compound, space group, theory, result
B7H12N6, P-1, ML-r²SCAN+rVV10, hole effective mass m_p* 7 m₀
Bi₂Mn₂O₇, No. 12, ML-r²SCAN+U, hole effective mass m_p* 1.8 m₀
KLiLaSiSe4, P2/m, ML-r2SCAN, hole effective mass m_p* 1.6 m₀
RhTlBr₆, No. 5, ML-r²SCAN+rVV10, hole effective mass m_p* 2.2 m₀
CuAuCrO5, Pmm2, ML-r²SCAN+U, hole effective mass m_p* 2.8 m₀
Ba₃Ge₂B₆O₁₆, No. 2, ML-r2SCAN, hole effective mass m_p* 10 m₀
Ca₄ZnTe₅, No. 12, ML-r²SCAN+rVV10, hole effective mass m_p* 0.7 m₀
C₃H₉NO₃Co, No. 19, ML-r²SCAN+rVV10, hole effective mass m_p* 21 m₀
Sm₃Li₃S₄O₂, No. 96, ML-r2SCAN, hole effective mass m_p* 1.3 m₀
C₁₀H₂₁NO₇Zn, No. 2, ML-r²SCAN+rVV10, hole effective mass m_p* 10 m₀
AgTh₂NaRb₂S₆, No. 148, ML-r²SCAN+rVV10, hole effective mass m_p* 4 m₀
K3Al2Sb3, Cmcm, ML-r²SCAN+rVV10, hole effective mass m_p* 0.7 m₀
CuBa₂Cl₆, No. 14, ML-r²SCAN+U+rVV10, hole effective mass m_p* 10 m₀
Ag₂ThN₂, No. 164, ML-r2SCAN, hole effective mass m_p* 0.8 m₀
CdC₄O₃, No. 19, "ML-r²SCAN+rVV10, without spin-orbit coupling, averaged at 300 K, over all directions", direction-averaged hole mass 3.0 m₀
FeMgK₂H₆, No. 164, ML-r2SCAN, hole effective mass m_p* 31 m₀
Y₂SeS₂, No. 62, "an ML model of a calculation of effective masses (r²SCAN on HSE06's structure, without spin-orbit coupling)", direction-averaged hole mass 0.7 m₀
Li₂Ca₅Sb₆, No. 55, ML-r²SCAN+rVV10, hole effective mass m_p* 0.4 m₀
In7BSe20, Cm, "ML-r²SCAN+rVV10, without spin-orbit coupling, averaged at 300 K, over all directions", direction-averaged hole mass 2.5 m₀
TiCdAg₂Se₄, No. 121, ML-r2SCAN, hole effective mass m_p* 1.1 m₀
CoBr₂·6H₂O, No. 12, ML-r²SCAN+U+rVV10, hole effective mass m_p* 7 m₀
Pb₃Ti₅ZrSr₂O₁₇, No. 15, ML-r²SCAN+U, hole effective mass m_p* 1.3 m₀
KNaFe2Br8, P-3, ML-r²SCAN+U+rVV10, hole effective mass m_p* 5 m₀
OsNa₄H₆, No. 167, ML-r2SCAN, hole effective mass m_p* 13 m₀